Predictions of a model fitted to DFT:

According to ML-r2SCAN, Y2Au4Ge3Si in P-4m2 has a shear modulus of elasticity of 24.4 GPa.